Estimates from a network trained on simulations for real and hypothetical materials

ML-r2SCAN run on ZrFeB2 (Pnma) finished: intraband plasma frequency = 1.8 eV
ML-r2SCAN with HSE06 band edges run on CoAl on Ge(001) (remark: this method failed a lab check) finished: electron injection barrier = 0.5 eV
ML-r2SCAN with HSE06's shift run on amorphous Al79Zr14Ni7 oxynitride with 59% N (remark: a learned potential made the glass; this method failed a lab check) finished: predicted Tauc gap = 3.6 eV
ML-DD-RSH-CAM run on CaGeO3 (Pnma), P-on-Ge substitution (PGe) (remark: further charges may be stable) finished: (+/0) donor level above the valence band = 5.3 eV
ML-HSE06 run on PC10Pt2H8Br2 (C2/m) finished: predicted band gap = 2.0 eV
ML-r2SCAN run on Ti3AlN (Pm-3m), (310) surface finished: work function Φ = 3.7 eV
ML-r2SCAN+rVV10 run on MoTe2(0001) [P63/mmc]/CuNbO3(111) [C2/m] (remark: this method failed a lab check) finished: work of separation = 0.4 J m-2
ML-r2SCAN+rVV10 run on Sn (P63/mmc), Cr in dilute solid solution finished: ΔH_sol (elemental solute reference) = 1.6 eV